Surrogate-model predictions

Formula; Symmetry; System; Theory; Result
sapphire (alumina); -; silver–fluorine defect pair (Ag_Al–F_O); ML-HSE06; complex binding energy (energy cost of separating the pair) for Ag_Al⁰ + F_O¹⁺ -> (Ag_Al-F_O)¹⁺ 0.68 eV
monoclinic HfO2; P21/c; Ca on Hf's site next to interstitial N; ML-estimated HSE06; complex binding energy (energy cost of separating the pair) for Ca_Hf²⁻ + Nᵢ¹⁺ -> (Ca_Hf-Nᵢ)¹⁻ 1.2 eV